Values estimated by a neural network (not calculations).

Task: estimate the ML-r2SCAN+rVV10 result for melt-quenched amorphous Si0.67Ta0.33O2.17 (remark: a learned potential made the glass).
Answer: density 4.02 g/cm³

Q: What does ML-r2SCAN+rVV10 give for melt-quenched amorphous Te0.72Se0.15Ag0.13 (remark: a learned potential made the glass)?
A: The density is 6.13 g/cm³.

Task: estimate the ML-r2SCAN+rVV10 result for melt-quenched amorphous Ga0.67Zn0.14Y0.11Sn0.08O1.47 (remark: a learned potential made the glass).
Answer: density 5.43 g/cm³

Q: What does ML-r2SCAN+rVV10 give for melt-quenched amorphous Mg0.65Bi0.35O1.18 (remark: a learned potential made the glass)?
A: The density is 5.83 g/cm³.

Q: What does ML-r2SCAN+rVV10 give for amorphous Si74B16Al10 oxide (remark: a learned potential made the glass)?
A: The density is 2.18 g/cm³.

Task: estimate the ML-r2SCAN+rVV10 result for melt-quenched amorphous Sb0.58In0.42 (remark: a learned potential made the glass).
Answer: density 6.47 g/cm³

Task: estimate the ML-r2SCAN+rVV10 result for melt-quenched amorphous Zr0.52Ti0.26La0.13Hf0.09O1.94 (remark: a learned potential made the glass).
Answer: density 5.63 g/cm³

Q: What does ML-r2SCAN+rVV10 give for melt-quenched amorphous Zn0.45Al0.32In0.16Sn0.07O1.31 (remark: a learned potential made the glass)?
A: The density is 5.11 g/cm³.

Task: estimate the ML-r2SCAN result for a-Fe0.49B0.36Cu0.15 (remark: a learned potential made the glass).
Answer: density 7.15 g/cm³

Task: estimate the ML-r2SCAN+rVV10 result for melt-quenched amorphous silicon zirconium oxynitride (Si0.69Zr0.31O0.959N0.694) (remark: a learned potential made the glass).
Answer: density 3.63 g/cm³

Task: estimate the ML-r2SCAN+rVV10 result for melt-quenched amorphous aluminum silicon boron oxynitride (Al0.49Si0.25B0.26O0.65N0.65) (remark: a learned potential made the glass).
Answer: density 2.80 g/cm³

Task: estimate the ML-r2SCAN+rVV10 result for amorphous Al70Si25Y5 oxynitride with 30% N (remark: a learned potential made the glass).
Answer: density 3.17 g/cm³

Q: What does ML-r2SCAN+rVV10 give for melt-quenched amorphous ZrHfSiOx (Zr:Hf:Si = 47:30:23) (remark: a learned potential made the glass)?
A: The density is 5.92 g/cm³.

Task: estimate the ML-r2SCAN+rVV10 result for melt-quenched amorphous Pb0.56Zn0.22Ga0.15Sn0.07O1.15 (remark: a learned potential made the glass).
Answer: density 7.42 g/cm³

Task: estimate the ML-r2SCAN+rVV10 result for melt-quenched amorphous Ge0.52Se0.26Te0.22 (remark: a learned potential made the glass).
Answer: density 5.15 g/cm³

Q: What does ML-r2SCAN give for a-Ni0.58As0.27Ga0.08B0.07 (remark: a learned potential made the glass)?
A: The density is 7.54 g/cm³.